ML-DFT (r2SCAN) gives F2 La2 S1 Se1 (space group P4mm) an average elastic wave velocity vm of 3.00 km/s.
ML-DFT (r2SCAN) gives SmCo2N2 (space group I4/mmm) an average elastic wave velocity vm of 3.88 km/s.